# Estimates from a network trained on simulations (not first-principles results)

Cs2AgYBr4Cl2 (I4/mmm), (001) surface
functional: ML-r²SCAN+rVV10
surface energy: 0.23 J/m²